README: all listed values are machine-learned estimates of what the stated method would give and should not be cited as calculations or measurements. Some random noise has been added.

In estimated r2SCAN+rVV10, the interfacial work of separation (both surfaces relaxed, impurity retained by the one that binds it more strongly) associated with Au(111) bonded to TiN(001) (rock salt structure) with 7.8 S atoms per square nanometre in between (remark: this method has passed no lab check, and failed one on pairs that react) is 1.3 J/m2.
Checked the estimated r2SCAN work of adhesion (energy per area to part the interface into relaxed surfaces, leaving the impurity where the energy is lower) for CoAl(110) on TaN(11-20) (ε-TaN structure) with 10.2 C atoms per square nanometre trapped beneath the film (remark: not checked against measurements) and got 1.0 J/m2.
Using estimated r2SCAN+rVV10, we find that the relaxed work of separation (impurity left on the energetically preferred surface) for bixbyite-type In2O3(110) coated with Au(001), with a sheet density of 8.3e14 B atoms per cm² at the boundary (remark: this method failed a lab check: a work of adhesion's change between two substrates) is 1.5 J/m².
Method: estimated r2SCAN+rVV10; property: relaxed separation work (lower of the values for leaving the impurity on the film or on the substrate); structure: the Al(111)-on-calcium hexaboride-type YB6(111) interface carrying 9.2 atoms of Cl per square nanometre (remark: this method has passed no lab check, and failed one on pairs that react); value: 0.7 J/m2.
Property: work of adhesion (energy per area to part the interface into relaxed surfaces, leaving the impurity where the energy is lower); system: the Cu(001)-on-Sb2O3(100) (valentinite structure) interface carrying 11.3 atoms of N per square nanometre (remark: this method failed a lab check: a work of adhesion's change between two substrates); estimated r2SCAN+rVV10 value: about 0.3 J/m2.
Note that the estimated r2SCAN relaxed interfacial work of separation for Ag(111) on α-MoB-type WB(112) with 1.3e15 B atoms per square centimetre where the two meet (remark: not checked against measurements) is 1.3 J/m2.
According to estimated r2SCAN+rVV10, the impurity-modified work of separation for the Cu(111)-on-orthorhombic perovskite-type LaScO3(100) interface carrying 0.62 ML of C (remark: this method failed a lab check: a work of adhesion's change between two substrates) equals 0.9 J/m².
With the estimated r2SCAN+rVV10 functional, the relaxed work of separation (cost per unit area of detaching the film, with the impurity on the more favourable face) for Sb(0001)/TaSi2(10-11) (C40 structure) with Al impurities at 1.0e15 cm⁻² between film and substrate (remark: this method has passed no lab check, and failed one on pairs that react) works out to about 1.0 J/m2.
If estimated r2SCAN is used for the interface between Cu(111) and MnP-type NiGe(111) containing C at 2/3 monolayer coverage (remark: not checked against measurements), the resulting work of separation (relaxed, with the impurity staying on whichever surface gives the lower energy) is 1.12 J/m².
Note on the interface between NiAl(110) and ζ-Fe2N-type Mo2C(111) containing O at an areal density of 3.1 nm^-2 (remark: this method has passed no lab check, and failed one on pairs that react): relaxed adhesion energy (work per area to split the interface, minimized over which surface keeps the impurity) with estimated r2SCAN+rVV10 is 2.3 J/m2.
For an interface holding 2.9e14 atoms/cm² of F between In(101) and Al-ended AlB2(0001) (aluminium diboride structure) (remark: this method has passed no lab check, and failed one on pairs that react), the interfacial work of separation at the estimated r2SCAN+rVV10 level of theory is 0.8 J/m2.
If you need the film-substrate work of separation (including relaxation, with the impurity remaining on the surface where it is more stable) for Ir(001) on rock salt-type NaF(001) with an amount of P equivalent to 0.69 ML trapped beneath the film (remark: this method failed a lab check: a work of adhesion's change between two substrates), estimated r2SCAN+rVV10 gives 0.4 J/m2.
Estimated r2SCAN relaxed film-substrate work of separation for Sn(100)/zircon-type ZrSiO4(101) with 1.2e15 atoms/cm² of F between film and substrate (remark: not checked against measurements): 1.4 J/m².
At the estimated r2SCAN+rVV10 level, the relaxed work of separation for TiN(001) in contact with MgO(110) (rock salt structure) across an interface containing Cl impurities at 8.0e14 cm⁻² (remark: this method failed a lab check: a work of adhesion's change between two substrates) is about 0.9 J/m2.
With exchange and correlation described by estimated r2SCAN, the relaxed separation energy per unit area for Hf(0001) on Mo-ended Mo3Si(110) (A15 structure) with 5.0 atoms of H per square nanometre between them (remark: not checked against measurements) is about 3.8 J/m2.
